Estimates for ideal, clean interfaces

La₄Ti₃O₁₂(10-14) on a Cu₃NbS₄(100) substrate | ML-r2SCAN+rVV10 | work of separation: 0.9 J/m²
hexagonal NbN(10-10) on a GaAs(110) substrate | ML-r2SCAN+rVV10 (remark: this method failed a lab check: work of separation) | work of separation: 0.6 J/m²
YB₁₂(110) on a Ca₂Nb₂O₇(110) substrate | ML-r2SCAN+rVV10 (remark: this method failed a lab check: work of separation) | work of separation: 1.4 J/m²
ZnCN₂(110) on a Sr₂B₂O₅(100) substrate | ML-r2SCAN+rVV10 | work of separation: 1 J/m²
HfRu(100) on a MnS(100) substrate | ML-r2SCAN+rVV10 (remark: this method failed a lab check: work of separation) | work of separation: 2.6 J/m²
P42/mnm MoO2(001) on P42/nmc ZrO2(001) | ML-r2SCAN+rVV10 (remark: this method failed a lab check: work of separation) | work of separation: 2.3 J/m²
ZnF₂(100) on a Li₃Sb(100) substrate | ML-r2SCAN+rVV10 | work of separation: 1.3 J/m²
Mo(110)/MgCO₃(10−14) (calcite type) interface | ML-r2SCAN+rVV10 (remark: this method failed a lab check: a work of adhesion's change between two substrates) | work of separation: 0.7 J/m²
WSi₂(101) on an YSe(100) substrate | ML-r2SCAN+rVV10 | work of separation: 2.1 J/m²
Fd-3m LiGa(111) on Fm-3m Cu(110) | ML-r2SCAN+rVV10 | work of separation: 2 J/m²
Ba₂NF(10-14) on a Sr₂Ge(001) substrate | ML-r2SCAN+rVV10 | work of separation: 0.7 J/m²
TbHg(100) on a MgCl₂(0001) substrate | ML-r2SCAN+rVV10 (remark: this method failed a lab check: work of separation) | work of separation: 0.4 J/m²